Machine-learned estimates follow: all values approximate what the named method would give, and none is a calculation or measurement. Some random noise has been added.

The table lists the ML-estimated hybrid DFT (HSE06) sequential binding energy (energy with which the preformed neutral cluster holds one further neutral interstitial) for the Zr_i defect trapped by the N3V cluster in Si as 2.3 eV.
Property: pair binding energy for neutral defects (energy released on pairing); system: the Cd–P complex (CdSi–PSi) in zinc-blende SiGe (an ordered alloy); ML-estimated hybrid DFT (HSE06) value: 1.24 eV.
The binding energy (positive if they attract) (between neutral defects) for a calcium-on-germanium substitution neighboring a platinum-on-silicon substitution (CaGe–PtSi) in zincblende Si0.5Ge0.5 (F-43m, no. 216, alloy in an ordered configuration), according to ML-estimated hybrid DFT (HSE06), is 1.9 eV.
Estimated neutral-interstitial binding energy for zinc at an interstitial site attached to a single P3V defect in diamond cubic Si (Fd-3m) (ML-estimated hybrid DFT (HSE06)): about 4.9 eV.
Method: ML-estimated hybrid DFT (HSE06); property: binding energy Eb (neutral defects, positive if bound); structure: C on Si's site next to interstitial Ta in diamond cubic Si (Fd-3m); value: 0.0 eV.
For reference, the ML-estimated hybrid DFT (HSE06) association energy (positive means attraction) for neutral pair from neutral constituents for a Pd_{Si}-Pd_{Si} pair in diamond cubic Si is about 0.3 eV.
Entry for Ag_{Si}–Sc_{Si} in zinc-blende Si₀.₅Ge₀.₅ (ordered alloy): ML-estimated hybrid DFT (HSE06) E_bind (neutral pair from neutral constituents, positive = bound) = 1.1 eV.
The ML-estimated hybrid DFT (HSE06) functional places the binding energy Eb (neutral pair from neutral constituents, positive = bound) for a pair made of interstitial H and Y on a lattice site in diamond-cubic Ge at 2.0 eV.
The entry for Nb on Si's site next to Pd on Si's site in diamond cubic Si (Fd-3m) records the ML-estimated hybrid DFT (HSE06) pairing energy (neutral pair from neutral constituents, isolated defects minus complex) as 2.2 eV.
